Estimates, from a fitted model

Columns: ML-estimated bulk modulus [gigapascals]; ML-estimated melting point [K]; ML-estimated enthalpy of formation [eV per atom]; ML-estimated Young modulus [GPa]; ML-estimated atomic volume Ω [Å³]
Zr$_2$SnC$_{0.96}$Ni$_{0.04}$: 146, 2300, -0.88, 194, 17.65
Al$_{0.98}$Fe$_{0.02}$HO$_2$: 139, 1400, -2.56, 265, 7.51
ZnGeO3: 195, 1600, -1.94, 176, 10.09
Fm-3m Ni0.67Mn0.33: 142, 1600, -0.15, 189, 12.04
Ca$_{0.99}$Sr$_{0.01}$CO$_3$: 70, 1300, -2.53, 84, 11.83
CaMn$_7$N$_{12}$: 103, 1200, -0.18, 131, 11.43
Co$_4$La$_5$O$_{12}$: 136, 1800, -2.76, 155, 12.80
PTa$_2$: 231, 2600, -0.76, 302, 15.58
LuO$_5$P$_2$: 53, 1200, -2.83, 73, 14.20
AgEuO$_2$: 94, 1800, -2.19, 80, 17.23
O$_{34}$S$_9$Sr$_4$Tb$_2$: 44.5, 1000, -2.29, 52, 13.76
Bi0.99Sb1.01Te3: 39.0, 860, -0.13, 49.2, 32.7
Er$_2$S$_7$Ti$_2$: 82, 1500, -1.84, 98, 19.93
BaCl$_2$EuF$_2$: 47.7, 1300, -3.58, 57, 21.5
P21/c GeHO2: 33.6, 640, -1.45, 58, 11.45
CeLaO$_3$: 119, 2500, -3.79, 141, 16.34
LaFeAsO0.9F0.1: 88, 1800, -2.01, 113, 17.75
GdSn$_{0.9}$Ge$_{1.1}$ (Cmcm, orthorhombic): 69, 1400, -0.69, 98, 23.3
LiCe2Ag3S6: 56, 1300, -1.31, 56, 21.6
TbO4: 64, 990, -1.97, 80, 12.89
Gd$_{0.8}$La$_{0.2}$Sb: 61, 2100, -1.26, 86, 30.8
BaCd$_2$Se$_3$: 41.1, 1400, -1.26, 48.6, 28.8
Nb$_4$P$_{12}$Zr: 154, 1700, -0.75, 248, 15.74
S$_4$Si$_4$: 28.2, 1200, -0.59, 51, 21.6